trigonal Sn$_2$AgAs [P$\bar{3}$m1] shows an ML-estimated lattice parameter a of around 7.48 Å.

Meanwhile, the ML-estimated atomic volume of tetragonal Co$_2$TmP$_2$Se$_2$O$_4$ (I4/mmm) is 16.2 Å³.

Note that the room-temperature ML-estimated forbidden gap of SnTa2Se6 is 0.62 eV.

Au$_5$Co$_2$ has an ML-estimated volume per atom that is 15.35 Å³.

The ML-estimated formation enthalpy of Al$_4$BaO$_7$ is -3.5 eV per atom at ambient temperature.

Ba$_{0.94}$Ca$_{0.06}$ZrO$_3$    ML-estimated dielectric constant    78

We study Al$_2$Mn$_{0.935}$O$_{3.07}$F$_{2.93}$H$_{0.408}$, whose ML-estimated bulk modulus is 134 gigapascals.

Typical value at room temperature, ML-estimated refractive index n of Sr$_2$PbO$_2$Ag$_2$S$_2$: 2.60